Estimated by a model fitted to DFT

We ran estimated r²SCAN on Sn migration by the interstitial mechanism in ZnS [F-43m] (zinc-blende, charge +1) and found that its migration barrier is 0.9 eV.
When Li on Si's site next to interstitial H in β-Si3N4 [P63/m] is calculated with ML-HSE06 (remark: shallow levels aren't counted), the transition level above valence band (+1/0) is 0.24 eV.
When interstitial Au (Au<sub>i</sub>) diffusion in polar orthorhombic hafnium oxide (+1 charge state) is calculated with estimated r²SCAN, the migration barrier is 1.25 eV.
When Ga migration by the interstitial mechanism in C [Fd-3m] (diamond-cubic, charge -1) is calculated with estimated r²SCAN, the migration barrier is 4.45 eV.
We ran ML-predicted HSE06 on Se replacing O neighboring C replacing O in monoclinic zirconia (remark: shallow levels aren't counted) and found that its transition level above valence band (+1/0) is 2.94 eV.
We ran ML-predicted HSE06 on the K interstitial neighboring Nb replacing Ga in beta-gallium oxide [C2/m] and found that its binding energy (positive if they attract) (Nb_Ga(0) + K_i(+1) → Nb_Ga–K_i(+1)) is 0.11 eV.
We ran estimated HSE06 on a Zn interstitial neighboring a Zn interstitial in wurtzite zinc oxide and found that its binding energy (positive if they attract) (Zn_i(+2) + Zn_i(+2) + 2 e⁻ → Zn_i–Zn_i(+2)) is -0.53 eV.
When interstitial Ba (Ba<sub>i</sub>) diffusion in orthorhombic disilicon dinitride oxide (+2 charge state) is calculated with surrogate r²SCAN, the migration barrier is 1.32 eV.
We ran ML-predicted HSE06 on Mn replacing Al neighboring B replacing Al in wurtzite aluminum nitride [P6<sub>3</sub>mc] and found that its binding energy (positive if they attract) (B_Al(0) + Mn_Al(-1) → B_Al–Mn_Al(-1)) is 0.2 eV.
We ran ML-predicted HSE06 on the Mn interstitial neighboring Cd replacing Ga in hexagonal gallium nitride and found that its binding energy (positive if they attract) (Cd_Ga(-1) + Mn_i(+2) → Cd_Ga–Mn_i(+1)) is 1.48 eV.
We ran estimated HSE06 on a Si interstitial neighboring the Cu interstitial in α-quartz silica and found that its binding energy (positive if they attract) (between neutral defects) is 2.97 eV.
We ran ML-HSE06 on Si replacing O neighboring Ca replacing Ti in anatase titanium dioxide [I4<sub>1</sub>/amd] (remark: shallow levels aren't counted) and found that its transition level below conduction band (+4/+2) is 1.08 eV.